Crystal; Space group; Method; Reflectivity below the band gap
strontium nickel niobate (Sr3NiNb2O9); P-3m1, #164; ML-HSE06; 0.125
Cd2Co3O8; P-1, #2; ML-r²SCAN+U and HSE06; 0.195